Predictions of a model fitted to DFT for materials that may not exist:

1. Mo3V5 [P4/mmm, No. 123]: ML-r²SCAN formation energy with spin-orbit coupling -0.1 eV/atom
2. Ac2Mo10Ca [P-1, No. 2]: ML-r²SCAN formation energy with spin-orbit coupling 0.1 eV/atom
3. Au6LaSi [R-3m, No. 166]: ML-r²SCAN formation energy with spin-orbit coupling -0.4 eV/atom
4. Ag5LaSi2 [Immm, No. 71]: ML-r²SCAN formation energy with spin-orbit coupling -0.2 eV/atom
5. Pt4Ba3Si4 [Immm, No. 71]: ML-r²SCAN formation energy with spin-orbit coupling -0.9 eV/atom
6. Ta4Y3La5As11 [R-3m, No. 166]: ML-r2SCAN+rVV10 formation energy with spin-orbit coupling -1.3 eV/atom
7. Zr4CaN6 [Cmcm, No. 63]: ML-r²SCAN formation energy with spin-orbit coupling -1.8 eV/atom
8. Ca3Pd4Sb4 [Immm]: ML-r²SCAN formation energy with spin-orbit coupling -0.9 eV/atom
9. BaPd2Al2 [P4/nmm]: ML-r²SCAN formation energy with spin-orbit coupling -0.7 eV/atom
10. HfLi2K2Se4 [C2/m, No. 12]: ML-r2SCAN+rVV10 formation energy with spin-orbit coupling -1.5 eV/atom
11. Ti5P3Se [Cc, No. 9]: ML-r²SCAN formation energy with spin-orbit coupling -1.3 eV/atom
12. BiAlPd2 [P4/mmm, No. 123]: ML-r²SCAN formation energy with spin-orbit coupling -0.4 eV/atom
13. Y6Ca2BaO12 [P-6, No. 174]: ML-r²SCAN formation energy with spin-orbit coupling -3.6 eV/atom
14. AlCaClO6 [P-31c, No. 163]: ML-r²SCAN formation energy with spin-orbit coupling -1.7 eV/atom
15. Ta3LaN6 [C2/m, No. 12]: ML-r²SCAN formation energy with spin-orbit coupling -1.3 eV/atom
16. Au12Pd14NiCoAl3 [I4/mmm, No. 139]: ML-r²SCAN formation energy with spin-orbit coupling -0.3 eV/atom